Estimated by a model fitted to DFT

{"compound": "anti-ThCr2Si2-type Gd2BiO2 (101) deposited on cubic Li2Se (111)", "method": "ML-estimated r2SCAN+rVV10", "remark": "this method failed a lab check: work of separation", "work of separation [J/m2]": 0.6}